Estimated by a model fitted to DFT

estimated HSE gives the (Ge_Ga + Te_O) complex in monoclinic Ga2O3 a binding energy (positive if they attract) (Ge_Ga(+1) + Te_O(+2) → Ge_Ga–Te_O(+3)) of -0.86 eV.
ML-HSE gives the (Ga_Zr + P_Hf) complex in ordered Hf0.5Zr0.5O2 (#7) (long-range-ordered alloy) a binding energy (positive if they attract) (Fermi level at the host's own trapped hole's level) of 0.57 eV.
surrogate HSE predicts that Be on Al's site next to C on Al's site in α-Al2O3 (R-3c) has a binding energy (positive if they attract) (Be_Al(-1) + C_Al(-3) + 2 e⁻ → Be_Al–C_Al(-6)) of 0 eV.
estimated HSE predicts that the (Mg_Ga + v_P) complex in zinc-blende GaP (#216) has a binding energy (positive if they attract) (Fermi level at the valence band's top) of 1.34 eV.